These calculated values have been blurred a little, so none is exact.

The approximate r2SCAN meta-GGA number for the E(As site, 1st atomic layer of In0.5Ga0.5As) − E(main interface site) of the Se-for-As or Se-for-P substitution at the heterointerface of In0.5Ga0.5As on (001)-oriented InP (sheet concentration of 1.43×10¹⁴ atoms/cm²) is 0.04 eV.
For thallium occupying Ge or Si lattice sites at the interface of Si0.5Ge0.5 on (110)-oriented silicon (sheet concentration of 1.19×10¹⁴ atoms/cm²) (remark: the alloy is an ordered stand-in), approximate HSE06 hybrid DFT gives the energy with respect to the main interfacial site when replacing Si in the silicon interior as 0.3 eV.
Within approximate HSE06 hybrid DFT, the ΔE (substituting for Ga in bulk Al0.5Ga0.5As, relative to the main interface site) for Mn in place of Al or Ga at the interface of Al0.5Ga0.5As on GaAs(001) (1.56×10¹⁴ per cm²) comes to about 0.01 eV.
Next is Tl in place of Ge or Si at the interface of Ge on Si(001) (1.69×10¹⁴ per cm²), where approximate HSE06 hybrid DFT puts the relative energy (Ge site in the 2nd Ge atomic layer vs. main interface site) at -0.03 eV.
For interstitial Cl at the In0.25Ga0.75As/GaAs(001) interface (sheet concentration of 1.56×10¹⁴ atoms/cm²), we find the approximate r2SCAN meta-GGA energy of an interstitial in bulk In0.25Ga0.75As relative to the main interface site to be -0.11 eV.
[approximate r2SCAN meta-GGA] The E(In site, 1st atomic layer of In0.5Al0.5P) − E(main interface site) for Sc in place of Al, Ga or In at the interface of In0.5Al0.5P on In0.5Ga0.5P(001) (1.55×10¹⁴ per cm²) is about 0.1 eV.
For reference, the approximate r2SCAN meta-GGA energy to move the impurity from the main interface site to the P site in the fourth atomic layer of InP for the Te-for-As or Te-for-P substitution at the heterointerface of In0.5Ga0.5As on (001)-oriented InP (sheet concentration of 1.43×10¹⁴ atoms/cm²) is 0.06 eV.
Based on approximate r2SCAN meta-GGA, the total energy with the impurity replacing Ge in the first atomic layer of Ge minus that with it at the main interface site for substitutional C on the Ge site at the GaAs/Ge(110) interface (sheet concentration of 1.46×10¹⁴ atoms/cm²) is estimated at 0.0 eV.
At the approximate r2SCAN meta-GGA level, the energy to move the impurity from the main interface site to the As site in the fourth atomic layer of GaAs for Te in place of As at the interface of In0.25Ga0.75As on GaAs(001) (1.56×10¹⁴ per cm²) is about 0.1 eV.
Based on approximate r2SCAN meta-GGA, the interfacial interstitial energy relative to the main interface site for the Cl interstitial at the interface between GaP and the Si(001) substrate (sheet concentration of 1.69×10¹⁴ atoms/cm²) is estimated at 0.05 eV.
The short answer is that the approximate r2SCAN meta-GGA energy for As-site substitution in the seventh GaAs atomic plane with respect to the main interfacial site for nitrogen substituted for arsenic at the interface of AlAs grown on GaAs(001) (sheet concentration of 1.56×10¹⁴ atoms/cm²) is 1.21 eV.
